# Predictions of a model fitted to DFT

We ran ML-r2SCAN on V₆Mo₅Pt (Immm) and found that its ε2 at 633 nm is 31.6.
We ran ML-r2SCAN on GaVIrSi (F-43m) and found that its ε2 at 633 nm is 13.5.
When Sc₃Al₅Zn₃Pd₃₁Pt₂ (I4mm) is calculated with ML-r2SCAN, the ε2 at 633 nm is 23.7.
We ran ML-r2SCAN on BaMgSc11P2Pd3Au3 (P4/mmm) and found that its ε2 at 633 nm is 11.8.
We ran ML-r2SCAN on Fe₁₅Ni₂B₂W (Amm2) and found that its ε2 at 633 nm is 25.4.
We ran ML-r2SCAN on Zr₄TaCr₅ (P4/mmm) and found that its ε2 at 633 nm is 20.1.
We ran ML-r2SCAN on Hf₂RuFe₃ (P4/mmm) and found that its ε2 at 633 nm is 27.5.
We ran ML-r2SCAN on Ca₂Pr₃Zn₃Hg₁₈Ir (R3m) and found that its ε2 at 633 nm is 22.2.
We ran ML-r2SCAN on Pr3HfTl5Ni4Rh (Cm) and found that its ε2 at 633 nm is 21.9.
When CaInSb₃IrPt₄ (R3m) is calculated with ML-r2SCAN, the ε2 at 633 nm is 17.8.
We ran ML-r2SCAN on Ti2Mo2Ru (I4/mmm) and found that its ε2 at 633 nm is 36.8.
We ran ML-r2SCAN on Pd₂Hg (P-3m1) and found that its ε2 at 633 nm is 17.0.
We ran ML-r2SCAN on Ca₂PdGa₅ (Cmcm) and found that its ε2 at 633 nm is 25.7.
When NiRu₂ (Cmcm) is calculated with ML-r2SCAN, the ε2 at 633 nm is 47.2.
We ran ML-r2SCAN on Zr5SnSb2 (I4/mcm) and found that its ε2 at 633 nm is 15.6.
When MgNi₂ (Cmcm) is calculated with ML-r2SCAN, the ε2 at 633 nm is 17.6.
When Sr5Zn5Ga2 (C2/m) is calculated with ML-r2SCAN, the ε2 at 633 nm is 9.9.
We ran ML-r2SCAN on YMg₃Sc₂Sn₆ (P-4m2) and found that its ε2 at 633 nm is 23.5.
When SrPd₂InSi (P4/nmm) is calculated with ML-r2SCAN, the ε2 at 633 nm is 10.3.
We ran ML-r2SCAN+rVV10 on Hf4CoNiBi3Se4 (P2/m) and found that its ε2 at 633 nm is 12.9.
When Sc₅Ta₂N₈ (Cmcm) is calculated with ML-r2SCAN, the ε2 at 633 nm is 1.4.
We ran ML-r2SCAN on TiNi₂Cu₂ (C2/m) and found that its ε2 at 633 nm is 28.4.
When Ca₂Sn₅Ge₄ (C2/m) is calculated with ML-r2SCAN, the ε2 at 633 nm is 28.5.
We ran ML-r2SCAN on Cu₆InSi (Pm-3) and found that its ε2 at 633 nm is 14.6.
When NiRu (P4/nmm) is calculated with ML-r2SCAN, the ε2 at 633 nm is 39.2.
We ran ML-r2SCAN on HfCa₂Pt₉ (P4/mmm) and found that its ε2 at 633 nm is 27.6.
We ran ML-r2SCAN on Y₄Sc₆Al₃Si₂Ni₅ (P4/mmm) and found that its ε2 at 633 nm is 19.1.
We ran ML-r2SCAN on GaCu₆Sn (P4/mmm) and found that its ε2 at 633 nm is 8.7.
We ran ML-r2SCAN on Sr₃Ga₂Pb₂ (Immm) and found that its ε2 at 633 nm is 17.6.
When Rh₂ZrSn (I4/mmm) is calculated with ML-r2SCAN, the ε2 at 633 nm is 21.0.
We ran ML-r2SCAN on In₄CN₃ (R-3m) and found that its ε2 at 633 nm is 3.3.
We ran ML-r2SCAN on Si₄FeIr (P4/mmm) and found that its ε2 at 633 nm is 12.6.